# ML estimates

Nb2Ru3Zn2 (Aea2) | ML-r2SCAN meta-GGA | cohesive energy 5.25 eV/atom
NaCu2SbS4 (P4_2) | ML-r2SCAN+rVV10 | cohesive energy 3.50 eV/atom
Ti4Zn3Al (I4/mmm) | ML-r2SCAN meta-GGA | cohesive energy 3.63 eV/atom
BaAlPd (Pmma) | ML-r2SCAN+rVV10 | cohesive energy 4.06 eV/atom
Y3Al6CoSi2RuAu3 (P-3m1) | ML-r2SCAN meta-GGA | cohesive energy 4.72 eV/atom
BaAl16Si3Ag3 (Cmmm) | ML-r2SCAN meta-GGA | cohesive energy 3.62 eV/atom
HfSnSi4O12 (C2/c) | ML-r2SCAN meta-GGA | cohesive energy 6.39 eV/atom
Zn5Bi6 (P-31c) | ML-r2SCAN meta-GGA | cohesive energy 1.82 eV/atom
Rh3Mg4 (C2/m) | ML-r2SCAN meta-GGA | cohesive energy 3.80 eV/atom
Ba6Pt2S (Pmn2_1) | ML-r2SCAN meta-GGA | cohesive energy 3.88 eV/atom
Sc5Al2Zn10GeAu6 (I4/mmm) | ML-r2SCAN meta-GGA | cohesive energy 3.24 eV/atom
Co12CuGe3 (P4/mmm) | ML-r2SCAN meta-GGA | cohesive energy 4.50 eV/atom
Ta3Bi2S2 (P6_3/mmc) | ML-r2SCAN meta-GGA | cohesive energy 5.32 eV/atom
Ho2As (I4/mmm) | ML-r2SCAN+rVV10 | cohesive energy 5.16 eV/atom
Zr15Mn3Ge15Sb2N2 (P2/c) | ML-r2SCAN meta-GGA | cohesive energy 5.36 eV/atom
Mg2AuSb (P4/mmm) | ML-r2SCAN meta-GGA | cohesive energy 2.70 eV/atom
Ge3WSe6 (P2/c) | ML-r2SCAN+rVV10 | cohesive energy 3.97 eV/atom
BH10C4N2O2 (R-3m) | ML-r2SCAN meta-GGA | cohesive energy 4.40 eV/atom
TlKPdBr4 (Pmmm) | ML-r2SCAN+rVV10 | cohesive energy 2.95 eV/atom
FeCuBi4 (P21/c) | ML-r2SCAN meta-GGA | cohesive energy 2.82 eV/atom
Si2MgCu3 (P-3m1) | ML-r2SCAN meta-GGA | cohesive energy 3.80 eV/atom
Ac2MgTiO6 (P2_1/c) | ML-r2SCAN+rVV10 | cohesive energy 6.82 eV/atom
SrGe(AsO4)2 (C2/m) | ML-r2SCAN+rVV10 | cohesive energy 4.86 eV/atom
Fe5Cu10Pt6Rh4 (C2/m) | ML-r2SCAN meta-GGA | cohesive energy 4.89 eV/atom
Ba12Mo5In31 (C2) | ML-r2SCAN meta-GGA | cohesive energy 3.00 eV/atom
As16H20CoS10 (P-1) | ML-r2SCAN+rVV10 | cohesive energy 2.95 eV/atom
SSrAs2 (Cm) | ML-r2SCAN+rVV10 | cohesive energy 3.85 eV/atom
V2MoO8 (P-3m1) | ML-r2SCAN meta-GGA | cohesive energy 5.69 eV/atom
ZrSc7As2Se6 (I4/mmm) | ML-r2SCAN meta-GGA | cohesive energy 5.16 eV/atom
La4NiGa (C2/c) | ML-r2SCAN meta-GGA | cohesive energy 4.17 eV/atom
Cu2AgGa2 (Cmmm) | ML-r2SCAN meta-GGA | cohesive energy 3.28 eV/atom
Sc6B4Mo4Pd5Au4 (P4/mmm) | ML-r2SCAN meta-GGA | cohesive energy 5.26 eV/atom